Surrogate-model predictions

compound & space group & system & functional & migration barrier [eV] \\
\hline
bixbyite Sc₂O₃ & - & interstitial F diffusion, q=-1 & ML-estimated r²SCAN & 1.7 \\
zinc-blende ZnSe & - & interstitial As diffusion, q=+3 & ML-predicted r²SCAN & 1.03 \\
wurtzite BeO & - & interstitial Ge diffusion, q=0 & ML-predicted HSE & 0.94 \\
Al2O3 & C2/m & Co migration by the interstitial mechanism, θ-phase, charge +3 & surrogate r²SCAN & 1.39 \\
zinc-blende GaSb & - & interstitial Mn diffusion, q=0 & ML-predicted r²SCAN & 0.31 \\
Cu2O & Pn-3m & Sb migration by the interstitial mechanism, cuprite, charge +3 & surrogate r²SCAN & 1.07 \\
bixbyite Y₂O₃ & - & interstitial P diffusion, q=+1 & estimated r²SCAN & 1.42 \\
fluorite-type CoSi₂ & - & diffusion of the Se_{Si}-V_{Si} complex & ML-predicted r²SCAN & 2.08 \\
garnet Y₃Al₅O₁₂ & - & interstitial Cd diffusion, q=+2 & ML-estimated r²SCAN & 0.69 \\
Ti & P63/mmc & Mn migration by the vacancy mechanism, hcp, on Ti's site, paired with a vacancy of Ti & estimated r²SCAN & 0.68 \\
zinc-blende GaAs & - & diffusion of the W_{Ga}-V_{Ga} complex, q=0 & ML-predicted r²SCAN & 2.3 \\
4H-SiC & - & diffusion of the Y_{C}-V_{C} complex, q=-1 & surrogate r²SCAN & 4.69 \\
Si & Fd-3m & Pt migration by the interstitial mechanism, diamond-cubic, charge +1 & ML-estimated r²SCAN & 0.49 \\
rhombohedral LiTaO₃ & - & interstitial Ni diffusion, q=+3 & surrogate HSE & 2.2 \\
monoclinic ZrO₂ & - & interstitial I diffusion, q=-1 & ML-r²SCAN & 1.75 \\
polar orthorhombic HfO₂ & - & diffusion of the C_{Hf}-V_{Hf} complex, q=-4 & estimated r²SCAN & 2.05 \\